Neural-network predictions for real and hypothetical materials:

ScRu contact to ZnO (000$\bar{1}$) by ML-r2SCAN → specific interfacial energy -3.05 J/m2
Y$_5$Si$_3$ contact to BP (110) by ML-r2SCAN → specific interfacial energy 0.21 J/m2